Q: What does ML-r2SCAN meta-GGA give for Pu2NBr3 in Imm2 (remark: without LO-TO splitting)?
A: The highest Γ-point phonon frequency is 505 cm-1.

Q: What does ML-r²SCAN+U give for ZnNi2TeO6 in Pnnm (remark: without LO-TO splitting)?
A: The highest Γ-point phonon frequency is 749 cm-1.

Task: estimate the ML-r²SCAN+rVV10 result for chromium zirconium selenide (CrZr3Se8) in R-3m (remark: without LO-TO splitting).
Answer: highest Γ-point phonon frequency 260 cm-1

Q: What does ML-r²SCANh give for Cd3Se2S in Cmc2_1 (remark: without LO-TO splitting)?
A: The highest Γ-point phonon frequency is 275 cm-1.

Task: estimate the ML-r²SCAN+rVV10 result for Pr2LuNbO6 in C2/c (remark: without LO-TO splitting).
Answer: highest Γ-point phonon frequency 678 cm-1

Q: What does ML-r2SCAN meta-GGA give for calcium scandium aluminum nitride (Ca3Sc3Al3N8) in Pm (remark: without LO-TO splitting)?
A: The highest Γ-point phonon frequency is 787 cm-1.

Q: What does ML-r²SCANh give for Na2ZrSeS2 in C2/m (remark: without LO-TO splitting)?
A: The highest Γ-point phonon frequency is 316 cm-1.

Task: estimate the ML-PBEsol+U result for chromium vanadium fluoride (CrVF8) in P2_1/c (remark: without LO-TO splitting).
Answer: highest Γ-point phonon frequency 771 cm-1